At the ML-DFT-r2SCAN level, tetragonal Rh6Ni6Fe (space group I4/mmm) shows a predicted VBM–CBM gap of 0.00 eV.
According to ML-r²SCAN+rVV10, amorphous boron silicon barium oxide (B0.76Si0.19Ba0.05O1.57) (remark: a learned potential made the glass) has a formation energy E_f of -2.67 eV/atom.
At the ML-DFT-r2SCAN level, a (310)-oriented surface of cubic HgY3N (space group Pm-3m) shows a workfunction of 2.77 eV.
According to ML-r²SCAN with HSE06 band edges, a Mg_S center in hexagonal MgS (magnesium sulfide) (space group P63mc) (remark: further charges may be stable) has an ε(-/0) − Ev of 4.18 eV.
At the ML-DFT-r2SCAN level, amorphous SiO2 covered by Co3Fe (remark: a learned potential made the glass) shows a rigid work of separation of 1.12 J m⁻².
At the ML-DFT-HSE06 level, tetragonal Cu2NiSnS4 (copper nickel tin sulfide) (space group I-4) shows a predicted VBM–CBM gap of 1.09 eV.
At the ML-r²SCAN+rVV10 with HSE06 band edges level, Br on S's site in InS (space group R3m) (remark: further charges may be stable) shows an ε(0/+) − Ev of 1.55 eV.
According to ML-r²SCAN+rVV10, Cmcm TiSi2(010) on Pm-3m CsBr(110) (remark: this method failed a lab check) has an interface separation energy of 0.50 J m⁻².